Machine-learning estimates for materials that may not exist.

ML-r2SCAN+rVV10 predicts that Rb2ZnCl4F2 [C2/m] has a net magnetization of 0.000 μB/atom.
ML-r2SCAN gives gallium β-alumina (GaAl11O17) an average phonon frequency ⟨ω⟩ of 482 cm^-1.
ML-r2SCAN+U+rVV10 predicts that CuCl2 [R-3m] has an average phonon frequency ⟨ω⟩ of 172 cm^-1.
ML-r2SCAN predicts that Ca5(AsO4)3F [P63/m] has a sub-bandgap reflectance of 0.0678.
ML-HSE06 predicts that a hydrogen interstitial (H_i) in HgCdS2 [Pmn21] (remark: further charges may be stable) has a (+1/0) level's depth below the conduction band minimum of 0.00 eV.
ML-r2SCAN gives Ta2WAg [P4/mmm] a ΘD of 268 K.
ML-r2SCAN+rVV10 predicts that Ti3S2 [I4/mmm] has an elastic stiffness constant C33 of 83 GPa.
ML-r2SCAN gives La2Mn3Au9P7 [P-6] an elastic anisotropy (universal index) of 0.200.